Wherever a method is named below, the value is a machine-learned estimate of what it would give, not a calculation or measurement. Some random noise has been added.

The solute segregation energy (energy with the dopant at its preferred interface site less that with it in the semiconductor) obtained with ML-predicted r2SCAN for substitutional In at the junction of LaB6 (relaxed from COD 2104747) and Si(111) (remark: an idealized interface) is -1.2 eV.
Within the ML-predicted r2SCAN approximation, the segregation energy (energy change on moving the dopant from inside the semiconductor to its most stable interface site) for substitutional Te at the Si(001) face beneath a layer of amorphous Ta0.7La0.3O2.2 (remark: an idealized interface; a learned potential made the glass) takes the value about -2.29 eV.
The ML-predicted r2SCAN functional places the interface segregation energy (lowest-energy interface site minus semiconductor bulk site) for the Mo (bcc)/Si(110) heterointerface hosting B on the Si sublattice (remark: an idealized interface) at -0.3 eV.
The minimum segregation energy (interface minus semiconductor interior, at the most favourable site) obtained with ML-predicted r2SCAN for an extra Ru atom between lattice sites in the interfacial region of Ir/Si(001) (remark: an idealized interface) is -2.85 eV.
If ML-predicted r2SCAN is used for the Hf5Si3/Ge(111) heterointerface hosting Mg on the Ge sublattice (remark: an idealized interface), the resulting segregation energy (energy change on moving the dopant from inside the semiconductor to its most stable interface site) is -2.18 eV.
Result for a single N atom replacing Si placed at the IrSi-on-SiGe(110) interface (remark: an idealized interface), ML-predicted r2SCAN level, segregation energy (dopant energy at the best interface site minus that inside the semiconductor): -1.7 eV.
The ML-predicted r2SCAN functional places the segregation energy per atom (most stable interface position minus a position inside the semiconductor) for interstitial Al at an interface site in the ZrGe/Ge(110) stack (remark: an idealized interface) at about -2.1 eV.
The ML-predicted r2SCAN segregation energy per atom (most stable interface position minus a position inside the semiconductor) for an extra C atom between lattice sites located at the Si(001)/NiGe boundary (remark: an idealized interface) is about -2.4 eV.
In ML-predicted r2SCAN, the segregation energy (final minus initial energy as the dopant leaves the semiconductor interior for the best interface site) associated with Bi on the Si sublattice at the interface that Si(110) forms with Gd3Si5 (remark: an idealized interface) is -1.54 eV.
The predicted best-site segregation energy for substitutional Sb located at the Si3Ge(001)/amorphous Al2O3 boundary (remark: an idealized interface; a learned potential made the glass), using ML-predicted r2SCAN, is -0.8 eV.
For an extra Ru atom between lattice sites at the interface that Si(001) forms with Sn (remark: an idealized interface), ML-predicted r2SCAN gives the best-site segregation energy (interface minus semiconductor interior) as about -1.7 eV.
Question: For Sb substituting for Si at the buried interface of amorphous Si0.7Ge0.3O2-covered Si(001) (remark: an idealized interface; a learned potential made the glass), what is the interface segregation energy (lowest-energy interface site minus semiconductor bulk site) in ML-predicted r2SCAN? Answer: -1.49 eV.
